Machine-learned estimates follow: all values approximate what the named method would give, and none is a calculation or measurement. Some random noise has been added.

This section concerns an adsorbed Zr atom immediately neighbouring Zr occupying one Mo site in ML MoS2 (remark: all defects neutral), whose defect-defect binding energy in estimated HSE06 is 1.21 eV.
For the Ti adatom directly beside substitutional Mo on the W site in ML WSe2, the binding energy (separated minus paired, all defects neutral) at the estimated HSE06 level of theory is about 1.8 eV.
The estimated HSE06 value of the E_bind for neutral defects (> 0 is attractive) for Si on La's site next to interstitial N in hexagonal La2O3 (P-3m1) is 3.3 eV.
For reference, the estimated HSE06 complex binding energy for neutral pair from neutral constituents (energy released on pairing) for Co on Ga's site next to interstitial Ag in wurtzite GaN (P63mc) is about 1.8 eV.
